Read every value below as a machine-learned estimate of what the stated method would give, not as a calculation or measurement. Some random noise has been added.

In this work, the relaxed work of separation (cost per unit area of detaching the film, with the impurity on the more favourable face) for Sb(0001) bonded to W2B(101) (CuAl2 structure) with a sheet density of 1.1e15 Cl atoms per cm² in between (remark: this method has passed no lab check, and failed one on pairs that react) at the ML-estimated r2SCAN+rVV10 level is 0.3 J/m2.
Modelling an interface holding 5.2e14 H atoms per square centimetre between In(101) and baddeleyite-type ZrO2(001) (remark: this method failed a lab check: a work of adhesion's change between two substrates) with ML-estimated r2SCAN+rVV10, one finds that the relaxed separation work (lower of the values for leaving the impurity on the film or on the substrate) is 0.6 J/m2.
For a system consisting of the Sn(100)/PtSi(210) (MnP structure) junction incorporating 1.2e15 N atoms per square centimetre (remark: this method has passed no lab check, and failed one on pairs that react), the ML-estimated r2SCAN+rVV10 work of separation after relaxation is 1.5 J/m2.
What does ML-estimated r2SCAN give for the work of separation (relaxed separated slabs minus the joined interface, per unit area, with the impurity on its preferred side) of the CuAu(101)/Ta2C(01-11) (anti-CdI2 structure) boundary decorated with 3.8e14 atoms/cm² of C (remark: not checked against measurements)? 2.3 J/m².
